Surrogate-model predictions

The Se(N)–Na(Ga) pair in wurtzite gallium mononitride was studied in ML-hybrid DFT (HSE06) (remark: shallow levels aren't counted), where its (0/+1) level's depth below the conduction band minimum equals 2.7 eV.

The V(O)–Re(Mg) pair in magnesium monoxide (space group Fm-3m) was studied in estimated hybrid DFT (HSE06), where its association energy for Re(Mg)^•• + V(O)^•• -> (Re(Mg)–V(O))^•••• (positive means attraction) equals -1.63 eV.

Within estimated DFT (r2SCAN), Zr migration by the interstitial mechanism in InP (space group F-43m) (zinc-blende, charge +2) is found to have a migration barrier of 1.5 eV.

The Na(Zn)–Hf(Zn) pair in zinc-blende ZnS (space group F-43m) was studied in ML-predicted hybrid DFT (HSE06), where its association energy for neutral pair from neutral constituents (positive means attraction) equals 3.14 eV.